Neural-network predictions for known or invented materials.

Calculations on Ti2Ni3P (P63/mmc) with ML-r²SCAN yield a bulk modulus K of 203 GPa.
With ML-r²SCAN, we obtain for the (0001) surface of LiNiGe (P63/mmc) a work function φ of 2.9 eV.